Estimated by a model fitted to DFT

## orthorhombic Ni2Si (001)/bct In (101) junction
ML-r2SCAN+rVV10 results
work of separation (WoS): 2.44 J m-2

## thortveitite-type In2Si2O7 (110)/orthorhombic AlO2H (100) junction
ML-r2SCAN+rVV10 results
work of separation (WoS): 0.69 J m-2

## cubic YIr2 (110)/hexagonal LaCu2 (10-11) junction
ML-r2SCAN+rVV10 results
work of separation (WoS): 3.28 J m-2

## orthorhombic BaAg2 (011)/orthorhombic FeP2 (001) junction
ML-r2SCAN+rVV10 results
remark: this method failed a lab check: work of separation
work of separation (WoS): 1.64 J m-2

## orthorhombic BeSiN2 (010)/cubic ZrO2 (110) junction
ML-r2SCAN+rVV10 results
work of separation (WoS): 2.15 J m-2

## P6/mmm AlB2(0001) on P4/mbm Mo3B2(100)
ML-r2SCAN+rVV10 results
work of separation (WoS): 4.05 J m-2

## cubic HoTl (110)/orthorhombic CaTiO3 (100) junction
ML-r2SCAN+rVV10 results
remark: this method failed a lab check: work of separation
work of separation (WoS): 2.14 J m-2

## cubic LaZn (110)/orthorhombic Rb2S3 (010) junction
ML-r2SCAN+rVV10 results
remark: this method failed a lab check: work of separation
work of separation (WoS): 2.46 J m-2

## cubic LaRh2 (110)/rhombohedral NaHF2 (11-20) junction
ML-r2SCAN+rVV10 results
remark: this method failed a lab check: work of separation
work of separation (WoS): 0.71 J m-2

## hexagonal Ta4AlC3 (0001)/trigonal MgBr2 (0001) junction
ML-r2SCAN+rVV10 results
remark: this method failed a lab check: work of separation
work of separation (WoS): 0.17 J m-2

## cubic CdSe (110)/cubic C (100) junction
ML-r2SCAN+rVV10 results
work of separation (WoS): 2.01 J m-2

## hexagonal NbSi2 (10-10)/rhombohedral CaCN2 (11-20) junction
ML-r2SCAN+rVV10 results
remark: this method failed a lab check: work of separation
work of separation (WoS): 1.23 J m-2

## orthorhombic RuB2 (001)/orthorhombic Mg2SiO4 (100) junction
ML-r2SCAN+rVV10 results
remark: this method failed a lab check: work of separation
work of separation (WoS): 2.09 J m-2

## rhombohedral NaInS2 (10-11)/cubic CaF2 (111) junction
ML-r2SCAN+rVV10 results
work of separation (WoS): 0.38 J m-2

## hexagonal AlB2 (10-11)/tetragonal CdZnTe2 (112) [zincblende (110)] junction
ML-r2SCAN+rVV10 results
remark: this method failed a lab check: work of separation
work of separation (WoS): 0.56 J m-2

## WC-type ZrTe (10-10)/tetragonal CuAl2 (101) junction
ML-r2SCAN+rVV10 results
work of separation (WoS): 0.82 J m-2

## P63mc CdSe(0001)A on P3121 Se(10-10)
ML-r2SCAN+rVV10 results
work of separation (WoS): 0.26 J m-2

## B2 SmRh (110)/orthorhombic Mg2SiO4 (100) junction
ML-r2SCAN+rVV10 results
remark: this method failed a lab check: work of separation
work of separation (WoS): 1.55 J m-2

## trigonal BaMg2Bi2 (10-11)/ε-ZnO2H2 (001) junction
ML-r2SCAN+rVV10 results
work of separation (WoS): 1.14 J m-2

## I4/mcm Hf2Si(001) on Fm-3m ThGe(100)
ML-r2SCAN+rVV10 results
work of separation (WoS): 3.08 J m-2

## α-W (111)/rhombohedral YOF (01-12) junction
ML-r2SCAN+rVV10 results
remark: this method failed a lab check: work of separation
work of separation (WoS): 1.37 J m-2

## CuAu (101)/monoclinic tungsten trioxide-structured WO3 (010) interface
ML-r2SCAN+rVV10 results
remark: this method failed a lab check: a work of adhesion's change between two substrates
interfacial cleavage energy: 0.47 J m-2

## hexagonal Pt2Si3 (0001)/orthorhombic AgCuS (001) junction
ML-r2SCAN+rVV10 results
remark: this method failed a lab check: work of separation
work of separation (WoS): 2.14 J m-2

## Hf (0001)/cubic perovskite-structured KMgF3 (110) interface
ML-r2SCAN+rVV10 results
remark: this method failed a lab check: a work of adhesion's change between two substrates
interfacial cleavage energy: 0.96 J m-2

## P63/mmc Tm(10-10) on Pm-3m SrTiO3(100)
ML-r2SCAN+rVV10 results
remark: this method failed a lab check: work of separation
work of separation (WoS): 2.96 J m-2

## RuAl(110) on MoO2(010) (tugarinovite structure)
ML-r2SCAN+rVV10 results
remark: this method has passed no lab check, and failed one on pairs that react
interfacial cleavage energy: 2.58 J m-2

## face-centered cubic Rh (100)/orthorhombic BaI2 (101) junction
ML-r2SCAN+rVV10 results
remark: this method failed a lab check: work of separation
work of separation (WoS): 1.12 J m-2

## cubic ZrMo2 (100)/face-centered cubic Pb (100) junction
ML-r2SCAN+rVV10 results
work of separation (WoS): 2.62 J m-2

## cubic GaAs (110)/cubic NaCl (110) junction
ML-r2SCAN+rVV10 results
work of separation (WoS): 0.62 J m-2

## tetragonal ZrH2 (112)/tetragonal Nb4O5 (100) junction
ML-r2SCAN+rVV10 results
work of separation (WoS): 4.05 J m-2

## CaF2-type NiSi2 (111)/rhombohedral NaScO2 (0001) junction
ML-r2SCAN+rVV10 results
remark: this method failed a lab check: work of separation
work of separation (WoS): 0.56 J m-2

## Pd (111)/bismite-structured Bi2O3 (010) interface
ML-r2SCAN+rVV10 results
remark: this method failed a lab check: a work of adhesion's change between two substrates
interfacial cleavage energy: 1.03 J m-2